# Properties predicted by machine learning for known or invented materials (not calculations)

Calculations on W interstitial migration in orthorhombic ordered W0.5Mo0.5S2 (space group Pmma) (ion charge: 2, path: the easiest) with ML-HSE06 on a learned potential's paths yield an E_mig of 1.0 eV.
With ML-r2SCAN meta-GGA, we obtain for a hexagonal AlAs(10-10) slab (space group P63mc) an ionisation energy of 5.6 eV.
With ML-r²SCAN with HSE06's shift, we obtain for amorphous 55Sc2O3·45WO3 (remark: a learned potential made the glass; this method failed a lab check) an estimated Tauc gap of 4.3 eV.
With ML-r²SCAN+rVV10, we obtain for a tetragonal Pb2CsCl5(102) slab (space group I4/mcm) (from the bulk band edges) an ionisation energy of 6.7 eV.
With ML-r2SCAN meta-GGA, we obtain for Ti with Li in solid solution (750 K) a grain boundary segregation free energy of -0.2 eV.
With ML-r2SCAN meta-GGA, we obtain for the interface between crystalline RuTa and a-Al2O3, interfacial oxygen 7 nm⁻² (remark: a learned potential made the glass; this method failed a lab check) a metal gate effective work function of 4.7 eV.
Calculations on the (010) surface of AgHg2BSe4 (space group Pmn21) with ML-r2SCAN meta-GGA yield an ionisation energy of 5.5 eV.
With ML-r2SCAN meta-GGA, we obtain for a-Ge15Si48Te37 (remark: a learned potential made the glass) a dielectric constant κ (static) of 16.
Calculations on hexagonal Sn28Ca3Sb3P2 (space group P6mm) with ML-r2SCAN meta-GGA yield a formation energy from the elements of -0.1 eV per atom.
With ML-r²SCAN on a learned potential's paths, we obtain for Rh vacancy migration in tetragonal Rh2Si (space group I4/mcm) (path: the easiest) an E_mig of 1.8 eV.
Calculations on an orthorhombic MoCs2S4(001) slab (space group Pnma) (from the bulk band edges) with ML-HSE06 hybrid DFT yield an ionisation energy of 5.6 eV.
Calculations on rhombohedral ZnNi2Cu4Sc (space group R-3m) with ML-r2SCAN meta-GGA yield a bulk modulus B of 144 GPa.